Calculated results with some random noise added

Calculations on the Nb-C pair (Nb_Hf–C_O) in baddeleyite-type HfO₂ with approximate HSE06 hybrid DFT yield a pair binding energy (EF = Ev + Eg/2, isolated defects minus complex) of 1.4 eV.